Surrogate-model predictions for materials that may not exist (not first-principles results):

ScZn/SiGe(110) metal-semiconductor junction; ML-r²SCAN; interface energy -0.42 J/m2
Pt7VO16 in C2/m, V and Pt on each other's sites, charge: 0; ML-r²SCAN+U; energy required to interchange two atoms on nearby lattice sites 0.70 eV
TiV$_6$W(111) in #38; ML-r²SCAN; E$_{surf}$ 2.64 J/m2
Nb$_4$Pd in #12; ML-r²SCAN; elastic shear modulus 49 GPa
Sr$_{26}$Hf$_3$Si$_4$Pd$_6$Pt$_4$ in #99; ML-r²SCAN; heat of formation -0.48 eV/atom
In in #139, isolated Y solute atom; ML-r²SCAN; E$_{sol}$ relative to the pure solute element -1.50 eV
PdB(110) in #62; ML-RPBE; oxygen adsorption energy calculated with the RPBE functional -0.67 eV
interface of Al$_{0.0625}$Ga$_{0.9375}$N with In$_{0.0625}$Al$_{0.3125}$Ga$_{0.625}$N, coherently strained to (0001)-oriented Al$_{0.5}$Ga$_{0.5}$N; ML-HSE06+SOC (remark: this method failed a lab check); conduction band offset of In$_{0.0625}$Al$_{0.3125}$Ga$_{0.625}$N with respect to Al$_{0.0625}$Ga$_{0.9375}$N 0.08 eV
Ta$_3$Te in #223; ML-PBEsol+SOC; electrical resistivity at 300 K 39.4 μΩ cm
VSi$_2$/GaP(110) metal-semiconductor junction; ML-r²SCAN; interface energy 1.60 J/m2
Sc$_4$TaPt$_3$Bi$_4$(11$\bar{2}$) in #6; ML-r²SCAN+rVV10; E$_{surf}$ 1.25 J/m2
glassy Hf$_{31}$Te$_7$Se$_{62}$; ML-r²SCAN+rVV10 (remark: a learned potential made the glass); tensile modulus 43.0 GPa
L-Mg$_2$NF, lithium incorporated on the magnesium sublattice; ML-DD-RSH-CAM (remark: further charges may be stable); acceptor ionization energy (-/0) 1.71 eV
Bi2ZnV2O9 in Cmc21; ML-HSE (remark: without LO-TO splitting); ω$_{max}$(Γ) 966 cm⁻¹
Ni$_6$Zn$_2$Ge(10$\bar{1}$2) in #189; ML-r²SCAN; vacuum work function 4.63 eV
Ca$_2$NaTaO$_6$ in #11; ML-r²SCAN; predicted bandgap energy 3.11 eV
Pb$_2$Ni$_4$P$_3$ in #8; ML-r²SCAN; Drude plasma energy ħΩ_p 3.49 eV
non-crystalline Co$_{51}$Nb$_{14}$Al$_5$B$_{30}$; ML-r²SCAN (remark: a learned potential made the glass); energy of formation -0.13 eV/atom
Fe$_{12}$Sb$_2$O$_{21}$ in #13; ML-r²SCAN+U; predicted bandgap energy 1.68 eV
C$_3$H$_{12}$F$_3$N in #62; ML-HSE; predicted bandgap energy 9.37 eV
solid solution of magnesium in tungsten at a temperature of 500 K; ML-r²SCAN; intergranular segregation free energy -0.80 eV
crystalline Mo$_3$TaC$_4$/a-HfO$_2$ gate stack, interfacial oxygen 7 nm⁻²; ML-r²SCAN (remark: a learned potential made the glass; this method failed a lab check); metal gate effective work function 4.44 eV
Pt$_2$Ga$_3$/InAlAs$_2$(001) metal-semiconductor junction; ML-r²SCAN with HSE06 band edges (remark: this method failed a lab check); Schottky barrier height for electrons 0.63 eV
interface of Al$_{0.375}$Ga$_{0.625}$Sb with In$_{0.8125}$Al$_{0.1875}$As$_{0.625}$Sb$_{0.375}$, coherently strained to (001)-oriented InP; ML-HSE06+SOC (remark: this method failed a lab check); conduction band offset of In$_{0.8125}$Al$_{0.1875}$As$_{0.625}$Sb$_{0.375}$ with respect to Al$_{0.375}$Ga$_{0.625}$Sb -0.69 eV